Machine-learning estimates, not calculations

ML-predicted HSE06 run on monoclinic HfO2 (P21/c), complex of substitutional C on the O site and W substituting for Hf at nearest-neighbour separation (remark: shallow levels aren't counted) finished: transition level for +8/+6 relative to the VBM = 1.33 eV
ML-predicted HSE06 run on Hf0.5Zr0.5O2 in hafnia's polar orthorhombic form, with Hf and Zr in alternate (001) planes, La-on-Zr substitution and one I atom in place of a host O atom side by side (remark: shallow levels aren't counted) finished: thermodynamic +6/+4 level above the valence band = 0.49 eV
surrogate HSE06 run on cubic diamond (C), Se_C-H_i complex (remark: shallow levels aren't counted) finished: transition level for +1/0 relative to the VBM = 4.23 eV
ML-predicted HSE06 run on α-quartz SiO2, Sb on the Si sublattice immediately neighbouring an extra Cr atom between lattice sites (remark: shallow levels aren't counted) finished: ε(+3/+2) referenced to the valence band edge = 1.3 eV
ML-predicted HSE06 run on monoclinic ZrO2, complex of substitutional Ba on the Zr sublattice and Sr at a Zr site (remark: shallow levels aren't counted) finished: -2/-4 charge-state transition energy above the VBM = 2.21 eV
surrogate HSE06 run on anatase TiO2 (I41/amd), nearest-neighbour configuration of Cu at an interstitial site and the Y-on-Ti substitution (remark: shallow levels aren't counted) finished: +1/0 level, VBM-referenced = 2.16 eV
ML-estimated HSE06 run on BN (F-43m), Mg on B's site next to W on B's site (remark: shallow levels aren't counted) finished: transition level above valence band (-1/-2) = 5.62 eV
surrogate HSE06 run on cuprite Cu2O, substitutional W on the Cu sublattice beside an I atom occupying an O site (remark: shallow levels aren't counted) finished: ε(0/-1) above the valence band maximum = 1.88 eV
surrogate HSE06 run on 4H-SiC, Sc_Si-N_i complex (remark: shallow levels aren't counted) finished: transition level above valence band (+1/0) = 0.62 eV
ML-predicted HSE06 run on 2H-WS2, one Re atom in place of a host W atom next to Br on the S sublattice (remark: shallow levels aren't counted) finished: transition level above valence band (+2/+1) = 0.39 eV
ML-predicted HSE06 run on rhombohedral LaAlO3, extra Li atom between lattice sites next to Mo at a site normally held by Al (remark: shallow levels aren't counted) finished: transition level above valence band (+4/+3) = 2.24 eV
surrogate HSE06 run on litharge-type SnO, nearest-neighbor pair of a K_Sn substitution and Ba substituting for Sn (remark: shallow levels aren't counted) finished: transition level above valence band (0/-1) = 0.26 eV
ML-predicted HSE06 run on molybdenite (MoS2) (P63/mmc), first-neighbour pair formed by a single Zr atom replacing Mo and Sc at a site normally held by Mo (remark: shallow levels aren't counted) finished: -2/-3 level, VBM-referenced = 0.63 eV
estimated HSE06 run on β-Ga2O3, extra, interstitial Mn atom beside In on the Ga site (remark: shallow levels aren't counted) finished: energy of the +3/+2 transition above the valence band top = 1.3 eV
estimated HSE06 run on zinc-blende AlAs, Hf substituting for Al directly beside S at a site normally held by As (remark: shallow levels aren't counted) finished: +2/+1 ionization level above the VBM = 1.3 eV
ML-estimated HSE06 run on diamond cubic Si (Fd-3m), interstitial Na beside interstitial Fe (remark: shallow levels aren't counted) finished: location of ε(+2/+1) above the valence band edge = 0.33 eV